All results below come from a machine-learned surrogate that estimates what the named method would give; none is a calculation or measurement. Some random noise has been added.

With exchange and correlation described by ML-estimated hybrid DFT (HSE06), the association energy (neutral pair from neutral constituents, > 0 is attractive) for Hf_Ge-Mn_i in α-germanium is 1.4 eV.
Within ML-estimated hybrid DFT (HSE06), the binding energy E$_b$ for neutral defects (positive = bound) for a Sc–Pt defect pair (Sc$_{Ge}$–Pt$_{i}$) in zinc blende Si$_{0.5}$Ge$_{0.5}$ (ordered alloy) comes to about 3.36 eV.
ML-estimated hybrid DFT (HSE06) vacancy-dopant cluster binding energy (amount by which the neutral cluster lies below all its isolated neutral parts) for the N2V complex in Ge: 3.7 eV.
For a system consisting of a single PBe3V defect in α-germanium, the ML-estimated hybrid DFT (HSE06) total complex binding energy (summed formation energies of the neutral constituents minus that of the neutral cluster) is about 3.3 eV.
Estimated binding energy Eb for neutral defects (positive if bound) for the Cu-Ca pair (CuSi–CaSi) in zinc-blende SiGe (No. 216, long-range-ordered alloy) (ML-estimated hybrid DFT (HSE06)): 0.7 eV.
At the ML-estimated hybrid DFT (HSE06) level, the E<sub>b</sub> (neutral pair from neutral constituents, energy released on pairing) for La<sub>Ge</sub>–Al<sub>i</sub> in Ge is 2.1 eV.
As for interstitial sodium complexed with a substitutional ruthenium atom (Naᵢ–Ru_Si) in Si-I, the binding energy (positive if they attract) (between neutral defects) with ML-estimated hybrid DFT (HSE06) comes out at about 1.6 eV.
For the scandium-molybdenum pair (ScSi–MoSi) in diamond cubic silicon, ML-estimated hybrid DFT (HSE06) gives the pairing energy (energy released on pairing) for neutral defects as about 2.43 eV.
The ML-estimated hybrid DFT (HSE06) functional places the Eb (neutral defects, energy cost of separating the pair) for the Al-Ru pair (Al(i)–Ru(i)) in diamond cubic silicon (Fd-3m, cubic) at 1.2 eV.
For a system consisting of Ru on Ge's site next to interstitial Ru in diamond-cubic Ge (Fd-3m), the ML-estimated hybrid DFT (HSE06) binding energy Eb for neutral defects (positive if bound) is 1.6 eV.
Property: association energy (neutral defects, energy cost of separating the pair); system: the Pd_Si–Ni_i complex in diamond cubic elemental silicon; ML-estimated hybrid DFT (HSE06) value: about 1.2 eV.
With exchange and correlation described by ML-estimated hybrid DFT (HSE06), the capture energy (drop in energy on adding one neutral interstitial to the neutral cluster) for an extra chromium atom between lattice sites held at the vacancy-dopant cluster B4V in diamond cubic Si (Fd-3m) is 2.36 eV.
In the case of the Se–Mg complex (SeGe–MgGe) in α-Ge, the complex binding energy for neutral pair from neutral constituents (energy cost of separating the pair) from ML-estimated hybrid DFT (HSE06) is 2.4 eV.
If ML-estimated hybrid DFT (HSE06) is used for a B–S defect pair (B(i)–S(i)) in elemental silicon-I, the resulting pair binding energy (> 0 is attractive) for neutral defects is about 2.21 eV.
Based on ML-estimated hybrid DFT (HSE06), the complex binding energy for neutral defects (> 0 is attractive) for a manganese–cobalt defect pair (Mn_i–Co_i) in diamond cubic Si is estimated at 1.1 eV.
